Surrogate-model predictions

I4/mcm V5Si3(100) on P63/mmc Ru(0001) was studied in ML-estimated r2SCAN+rVV10, where its work of separation equals 5.2 J/m².